Machine-learning estimates, not calculations

Compound & Space group & System & Method & Migration barrier [eV] \\
\hline
C1 Si1 & P6$_{3}$mc & V$_{C}$-mediated In$_{C}$ diffusion, 4H, charge state -2 & ML-estimated DFT-HSE06 & 4.8 \\
ZnS & F-43m & As migration by the interstitial mechanism, zinc-blende, charge +1 & ML-estimated DFT-r2SCAN & 0.77 \\
In2 O3 & Ia-3 & V$_{O}$-mediated N$_{O}$ diffusion, bixbyite, charge state -1 & ML-predicted DFT-r2SCAN & 2.33 \\
Ca1 F2 & Fm-3m & V$_{Ca}$-mediated Hf$_{Ca}$ diffusion, fluorite-type, charge state 0 & estimated DFT-r2SCAN & 2.93 \\
Te1 Zn1 & - & interstitial Ge (Ge$_{i}$) diffusion, charge state +1 & surrogate DFT-HSE06 & 0.63 \\
ZrN & Fm-3m & Zn migration by the vacancy mechanism, rock-salt, on N's site, paired with a vacancy of N & estimated DFT-r2SCAN & 3.6 \\
F1 O1 Y1 & R-3m & interstitial W (W$_{i}$) diffusion, rhombohedral, charge state +2 & estimated DFT-r2SCAN & 1.63 \\
O1 Zn1 & - & V$_{Zn}$-mediated Ti$_{Zn}$ diffusion, charge state 0 & ML-estimated DFT-r2SCAN & 1.46 \\
Al1 As1 & - & V$_{As}$-mediated Se$_{As}$ diffusion, charge state +2 & ML-estimated DFT-r2SCAN & 2.51 \\
Se1 Zn1 & - & interstitial Co (Co$_{i}$) diffusion, charge state +2 & estimated DFT-r2SCAN & 0.43 \\
Hf1 O2 & P2$_{1}$/c & interstitial Ru (Ru$_{i}$) diffusion, monoclinic, charge state 0 & ML-predicted DFT-r2SCAN & 2.64 \\
ZrO2 & P42/nmc & Ca migration by the interstitial mechanism, tetragonal, charge +2 & estimated DFT-r2SCAN & 1.98 \\
Be1 O1 & P6$_{3}$mc & interstitial Ga (Ga$_{i}$) diffusion, wurtzite, charge state +1 & ML-estimated DFT-r2SCAN & 0.87 \\
Si & - & interstitial Al (Al$_{i}$) diffusion, charge state 0 & ML-estimated DFT-HSE06 & 1.38 \\
As1 B1 & F-43m & interstitial Bi (Bi$_{i}$) diffusion, zinc-blende, charge state +1 & ML-DFT-r2SCAN & 1.91 \\
Ge1 O2 & P3$_{1}$21 & interstitial S (S$_{i}$) diffusion, α-quartz, charge state -2 & surrogate DFT-r2SCAN & 0.49 \\
Al5 O12 Y3 & Ia-3d & V$_{O}$-mediated Cl$_{O}$ diffusion, garnet, charge state +1 & ML-estimated DFT-HSE06 & 3.56 \\
Si2N2O & Cmc21 & Ag migration by the interstitial mechanism, orthorhombic, charge +2 & surrogate DFT-r2SCAN & 0.66 \\
Cu2 O1 & Pn-3m & interstitial Ga (Ga$_{i}$) diffusion, cuprite, charge state +1 & ML-DFT-r2SCAN & 0.65 \\
O2 Ti1 & P4$_{2}$/mnm & interstitial Se (Se$_{i}$) diffusion, rutile, charge state +2 & ML-estimated DFT-r2SCAN & 1.08 \\
B1 N1 & F-43m & interstitial K (K$_{i}$) diffusion, zinc-blende, charge state +1 & ML-estimated DFT-HSE06 & 1.71 \\
Cd1 Te1 & - & interstitial Sb (Sb$_{i}$) diffusion, charge state +1 & ML-estimated DFT-HSE06 & 0.64 \\
Al2 O3 & R-3c & V$_{Al}$-mediated Lu$_{Al}$ diffusion, corundum, charge state -3 & surrogate DFT-r2SCAN & 2.57 \\
In1 P1 & - & interstitial Mn (Mn$_{i}$) diffusion, charge state +1 & ML-estimated DFT-r2SCAN & 0.66 \\
Ga1 Sb1 & - & interstitial Au (Au$_{i}$) diffusion, charge state -1 & estimated DFT-r2SCAN & 0.67 \\
ordered In$_{0.5}$Ga$_{0.5}$As & P-4m2 & V$_{As}$-mediated I$_{As}$ diffusion, ordered zinc-blende, charge state +3 & ML-estimated DFT-r2SCAN & 2.48 \\
Y2O3 & Ia-3 & I migration by the interstitial mechanism, bixbyite, charge -1 & estimated DFT-r2SCAN & 1.49 \\
O2 Si1 & P3$_{2}$21 & V$_{O}$-mediated Br$_{O}$ diffusion, α-quartz, charge state +1 & ML-DFT-r2SCAN & 4.84 \\
Nb & - & V$_{Nb}$-mediated Br$_{Nb}$ diffusion & estimated DFT-r2SCAN & 1.12 \\
Li1 O3 Ta1 & R3c & interstitial Si (Si$_{i}$) diffusion, rhombohedral, charge state +4 & ML-DFT-HSE06 & 2.62 \\
WSe2 & P63/mmc & Pd migration by the interstitial mechanism, bulk 2H, charge 0 & ML-estimated DFT-r2SCAN & 1.07 \\
O4 Si1 Zr1 & I4$_{1}$/amd & interstitial Pt (Pt$_{i}$) diffusion, zircon-type, charge state 0 & surrogate DFT-HSE06 & 0.32 \\